Estimates, from a fitted model

# ML-estimated bulk modulus [GPa]
Cd2Mo3Sb: 131
CeRhAs0.8Sb0.2: 92
ZnHfS3: 53
Zr0.1La1.9C2.946: 91
K0.05Na0.95InSi2O6 [C2/c]: 106
VCoP: 205
Sc6Bi3AsS8: 67
TlInN2: 118
CoBr3: 14.9
Ni3Se5: 83
Zn(CB)2: 162
YIr4P12 [Im-3]: 183
SBr4: 8.6
Bi2Gd: 55
Mg2FeF6: 99
Y2Hf2Si3O13: 179